# Predictions of a model fitted to DFT for known or invented materials

Within an ML model of a dielectric-dependent hybrid + SOC, the β-Al0.5In0.25Ga1.25O3/β-AlScO3 heterojunction on a (010) β-In0.25Ga1.75O3 substrate (remark: this method failed a lab check) is found to have a conduction band step from β-Al0.5In0.25Ga1.25O3 to β-AlScO3 of 1.55 eV. Within an ML model of a dielectric-dependent hybrid + SOC, the Ba0.5Ca0.5Zr0.75Sn0.25O3/SrTiO3 heterojunction on a (001) Sr0.5Pb0.5SnO3 substrate (remark: this method failed a lab check) is found to have a conduction band step from Ba0.5Ca0.5Zr0.75Sn0.25O3 to SrTiO3 of -1.86 eV. Within an ML model of a dielectric-dependent hybrid + SOC, the La0.5Y0.5Al0.5Sc0.5O3/AgTaO3 heterojunction on a (001) SrTiO3 substrate (remark: this method failed a lab check) is found to have a conduction band step from La0.5Y0.5Al0.5Sc0.5O3 to AgTaO3 of -2.69 eV. Within an ML model of a dielectric-dependent hybrid + SOC, β-AlIn0.25Ga0.75O3/β-Al1.5Ga0.5O3 on β-Ga2O3(010) (remark: this method failed a lab check) is found to have a conduction band step from β-AlIn0.25Ga0.75O3 to β-Al1.5Ga0.5O3 of 0.85 eV. Within an ML model of a dielectric-dependent hybrid + SOC, the β-Al0.25In0.5Ga1.25O3/β-AlGaO3 heterojunction on a (−201) β-AlGaO3 substrate (remark: this method failed a lab check) is found to have a conduction band step from β-Al0.25In0.5Ga1.25O3 to β-AlGaO3 of 1.05 eV. the β-Al0.75In0.25GaO3/β-Al1.5In0.25Ga0.25O3 heterojunction on a (010) β-Al0.5Ga1.5O3 substrate was studied in an ML model of a dielectric-dependent hybrid + SOC (remark: this method failed a lab check), where its conduction band step from β-Al0.75In0.25GaO3 to β-Al1.5In0.25Ga0.25O3 equals 0.47 eV. the PbTiO3/YGa0.75Lu0.25O3 heterojunction on a (001) BaTiO3 substrate was studied in an ML model of a dielectric-dependent hybrid + SOC (remark: this method failed a lab check), where its conduction band step from PbTiO3 to YGa0.75Lu0.25O3 equals 2.45 eV. Within an ML model of a dielectric-dependent hybrid + SOC, K0.5Na0.5Nb0.75Sb0.25O3/BiAl0.5Sc0.5O3 on SrTiO3(001) (remark: this method failed a lab check) is found to have a conduction band step from K0.5Na0.5Nb0.75Sb0.25O3 to BiAl0.5Sc0.5O3 of 0.79 eV. Within an ML model of a dielectric-dependent hybrid + SOC, β-Al0.5Ga1.5O3/β-Al1.5In0.5O3 on β-Al0.75Ga1.25O3(010) (remark: this method failed a lab check) is found to have a conduction band step from β-Al0.5Ga1.5O3 to β-Al1.5In0.5O3 of 0.25 eV. the β-Al0.75In0.5Ga0.75O3/β-Al1.25Ga0.75O3 heterojunction on a (010) β-Al1.5In0.5O3 substrate was studied in an ML model of a dielectric-dependent hybrid + SOC (remark: this method failed a lab check), where its conduction band step from β-Al0.75In0.5Ga0.75O3 to β-Al1.25Ga0.75O3 equals 1.37 eV. the LaGaO3/BiGa0.25Sc0.75O3 heterojunction on a (001) LaScO3 substrate was studied in an ML model of a dielectric-dependent hybrid + SOC (remark: this method failed a lab check), where its conduction band step from LaGaO3 to BiGa0.25Sc0.75O3 equals -1.02 eV. Within an ML model of a dielectric-dependent hybrid + SOC, the Ba0.5Ca0.5Zr0.75Hf0.25O3/NaSbO3 heterojunction on a (001) Sr0.5Pb0.5HfO3 substrate (remark: this method failed a lab check) is found to have a conduction band step from Ba0.5Ca0.5Zr0.75Hf0.25O3 to NaSbO3 of -3.21 eV. Within an ML model of a dielectric-dependent hybrid + SOC, NaTaO3/Ba0.5Pb0.5TiO3 on PrLuO3(001) (remark: this method failed a lab check) is found to have a conduction band step from NaTaO3 to Ba0.5Pb0.5TiO3 of -0.56 eV. the β-Al0.5In0.25Ga1.25O3/β-AlIn0.25Ga0.75O3 heterojunction on a (001) β-Al1.5In0.25Ga0.25O3 substrate was studied in an ML model of a dielectric-dependent hybrid + SOC (remark: this method failed a lab check), where its conduction band step from β-Al0.5In0.25Ga1.25O3 to β-AlIn0.25Ga0.75O3 equals 0.36 eV. Within an ML model of a dielectric-dependent hybrid + SOC, the Sr0.5Pb0.5ZrO3/Ba0.5Sr0.5ZrO3 heterojunction on a (001) LaScO3 substrate (remark: this method failed a lab check) is found to have a conduction band step from Sr0.5Pb0.5ZrO3 to Ba0.5Sr0.5ZrO3 of 0.02 eV. Within an ML model of a dielectric-dependent hybrid + SOC, the PbTiO3/CaTiO3 heterojunction on a (001) K0.5Na0.5NbO3 substrate (remark: this method failed a lab check) is found to have a conduction band step from PbTiO3 to CaTiO3 of 0.28 eV.